Ni3Bi3B11MoO27 in Aem2 by ML-r2SCAN+U -> maximum ωLO(Γ) 1402 cm-1